Approximate values from a learned model for known or invented materials (not first-principles results)

Nb18.7Ba17.3O64 glass; ML-r2SCAN+rVV10 (remark: a learned potential made the glass); E_form: -3.11 eV/atom
Si16.2Al11.4Y9.2O63.2 glass; ML-r2SCAN+rVV10 (remark: a learned potential made the glass); E_form: -3.27 eV/atom
Ta18.4Nb6.6Zn6.3O68.8 glass; ML-r2SCAN+rVV10 (remark: a learned potential made the glass); E_form: -2.81 eV/atom
Ti16.1Ge15.8Lu1.7O66.4 glass; ML-r2SCAN+rVV10 (remark: a learned potential made the glass); E_form: -2.56 eV/atom
amorphous Si83Zr15B2 oxynitride with 7% N; ML-r2SCAN+rVV10 (remark: a learned potential made the glass); E_form: -2.88 eV/atom
amorphous Mo59Ni23Si13Co5; ML-r2SCAN (remark: a learned potential made the glass); E_form: 0.06 eV/atom
Si27.6B8.7O54.8N8.9 glass; ML-r2SCAN+rVV10 (remark: a learned potential made the glass); E_form: -2.55 eV/atom
amorphous Hf38La24Al21Sr17 oxide; ML-r2SCAN+rVV10 (remark: a learned potential made the glass); E_form: -3.59 eV/atom
Si0.278C0.722:H glass (64 at.% H, ρ = 1.772 g/cm³); ML-r2SCAN+rVV10 (remark: a learned potential made the glass); E_form: -0.21 eV/atom
Ta19.8Y16.2O44.1N19.8 glass; ML-r2SCAN+rVV10 (remark: a learned potential made the glass); E_form: -2.85 eV/atom
amorphous P47Ga27Ge26 oxide; ML-r2SCAN+rVV10 (remark: a learned potential made the glass); E_form: -2.14 eV/atom
amorphous W78B14Co8; ML-r2SCAN (remark: a learned potential made the glass); E_form: 0.25 eV/atom